Surrogate-model predictions

BaTiSi3O9(0001) with a Sn(100) overlayer; ML-r2SCAN+rVV10 (remark: this method failed a lab check: work of separation); work of separation: 0.99 J m-2
AlN(0001)B with a TmIn3(111) overlayer; ML-r2SCAN+rVV10 (remark: this method failed a lab check: work of separation); work of separation: 2.79 J m-2
Ba3SnO(111) with a HfSi(001) overlayer; ML-r2SCAN+rVV10; work of separation: 1.94 J m-2
CoAl(100) with a fcc Co(110) overlayer; ML-r2SCAN+rVV10; work of separation: 4.6 J m-2
SrMoO4(001) with an Y2BiO2(001) overlayer; ML-r2SCAN+rVV10 (remark: this method failed a lab check: work of separation); work of separation: 2 J m-2
Nb(111) with a Ta2N(0001) overlayer; ML-r2SCAN+rVV10; work of separation: 4.47 J m-2
ZnGa2O4(100) with a LaAsTe(101) overlayer; ML-r2SCAN+rVV10; work of separation: 1.34 J m-2
ZrB2(10-11) with a Cu(111) overlayer; ML-r2SCAN+rVV10; work of separation: 3.34 J m-2
RbBr(110) with a Ru5Si3(110) overlayer; ML-r2SCAN+rVV10 (remark: this method failed a lab check: work of separation); work of separation: 0.69 J m-2
ScPd3(111) with a Cr(100) overlayer; ML-r2SCAN+rVV10; work of separation: 2.97 J m-2
PdSb2(110) with a CoSi(110) overlayer; ML-r2SCAN+rVV10; work of separation: 2.26 J m-2
Nb3Se4(10-10) with an Al(110) overlayer; ML-r2SCAN+rVV10; work of separation: 1.41 J m-2
Mo(110) with a Mo2C(111) overlayer; ML-r2SCAN+rVV10; work of separation: 4.83 J m-2
Fm-3m Rh2P(100) on I-42m Zr3GeO8(001); ML-r2SCAN+rVV10 (remark: this method failed a lab check: work of separation); work of separation: 1.79 J m-2
Cu3NbS4(100) with a MgSc2S4(100) overlayer; ML-r2SCAN+rVV10; work of separation: 0.59 J m-2
Ru(0001)/orthorhombic perovskite-structured CaTiO3(100); ML-r2SCAN+rVV10 (remark: this method failed a lab check: a work of adhesion's change between two substrates); work of separation: 1.2 J m-2
cubic CuI(111)B with a NbSi2(0001) overlayer; ML-r2SCAN+rVV10 (remark: this method failed a lab check: work of separation); work of separation: 1.25 J m-2
TiRu(110) with a WSi2(101) overlayer; ML-r2SCAN+rVV10; work of separation: 4.76 J m-2
Fm-3m TiN(100) on Cmcm NiB(010); ML-r2SCAN+rVV10; work of separation: 2.86 J m-2
Sc2S3(001) with a ZnTe(100) overlayer; ML-r2SCAN+rVV10; work of separation: 0.53 J m-2
NaYS2(10-14) with a δ-NbN(100) overlayer; ML-r2SCAN+rVV10 (remark: this method failed a lab check: work of separation); work of separation: 0.83 J m-2
F-43m NiMnSb(100) on P63/mmc AgAlO2(10-10); ML-r2SCAN+rVV10 (remark: this method failed a lab check: work of separation); work of separation: 1.61 J m-2
K2PtS2(011) with a BaNiF6(11-20) overlayer; ML-r2SCAN+rVV10; work of separation: 1.01 J m-2
P63/mmc Ta2AlC(0001) on P63/mmc Ti3Al(10-10); ML-r2SCAN+rVV10; work of separation: 4.74 J m-2